Surrogate-model predictions

Q: What does estimated r2SCAN+rVV10 give for ScB12(110) [Fm-3m] deposited on SrF2(110) [Fm-3m] (remark: this method failed a lab check: work of separation)?
A: The work of separation per unit area is 1.21 J/m2.

Task: estimate the estimated r2SCAN+rVV10 result for Mo3Si(110) [Pm-3n] deposited on Ba2Nb5O9(001) [P4/mmm].
Answer: work of separation per unit area 2.48 J/m2